formula  theory  remark  conduction band offset E_c(second layer) − E_c(first layer) [eV]
In0.3125Ga0.6875As0.5625Sb0.4375/In0.25Al0.25Ga0.5As interface grown on GaAs(001)  ML-HSE06 + spin-orbit coupling  this method failed a lab check  0.09
In0.125Ga0.875Sb/AlSb interface grown on InP(001)  ML-HSE06 + spin-orbit coupling  this method failed a lab check  0.04